Task: estimate the ML-DFT-r2SCAN result for Ba7SrGa32Ni8 [Pmma].
Answer: E_form -0.42 eV per atom

Task: estimate the ML-r2SCAN+rVV10 with HSE06 band edges result for Fm-3m Cu(111) on Fm-3m CaO(100) (remark: this method failed a lab check).
Answer: Schottky barrier Φn 2.62 eV

Q: What does ML-DFT-r2SCAN give for cobalt distannide/silicon(001)?
A: The areal energy density of the interface is 0.68 J/m².

Q: What does ML-DFT-r2SCAN give for largely disordered HgTa on amorphous ZrO2 with 4.5 O/nm² between them (remark: a learned potential made the glass; this method failed a lab check)?
A: The effective work function is 4.01 eV.